Estimates, from a fitted model

Thanks — so KPd₂Br₅ has an ML-estimated highest optical phonon frequency of 263 cm-1, right?
yeah Pr₀.₅Mn₁.₅O₃ has an ML-estimated highest optical phonon frequency of 699 cm⁻¹
For the model, rhombohedral PrOF gets an ML-estimated highest phonon frequency of 470 cm-1.
Working with Mg₅Zn₄Sn₂Se₁₃? Remember its ML-estimated maximum zone-centre phonon frequency is 322 cm⁻¹.
Hi all, just a reminder that the ML-estimated highest Γ-point phonon frequency of Gd₂MnSrO₆ is 710 cm⁻¹.
Likewise, Co(SCl₃)₂ possesses an ML-estimated highest phonon frequency of 513 cm-1.